At the ML-DFT-r2SCAN level, non-crystalline 62Ta2O5-38Bi2O3 (mol%) (remark: a learned potential made the glass) shows a static dielectric constant of 24.

At the ML-r²SCAN+rVV10 level, Ca6Te5Se in C2/m shows a hole mass of 0.6 m_e.

At the ML-r²SCAN+rVV10 level, ZnBe4S5 in C2 shows a bulk modulus of 95 GPa.

According to ML-r²SCAN+rVV10, non-crystalline 62HfO2-26.6Al2O3-11.4GeO2 (mol%) (remark: a learned potential made the glass) has a Young's modulus of 147 GPa.

At the ML-DFT-HSE06 level, an O-for-P substitution in LiP3 in Pmn21 (remark: further charges may be stable) shows a transition level above valence band (0/-1) of 0.9 eV.

At the ML-DFT-r2SCAN level, VMoRhPt in Pmmm shows a plasma frequency of 6.1 eV.

At the ML-DFT-r2SCAN level, HfMnZn17 in C2221 shows a plasma frequency of 3.5 eV.

According to ML-DFT-r2SCAN, amorphous Co42Si46P12 (remark: a learned potential made the glass) has a density of 5.8 g/cm³.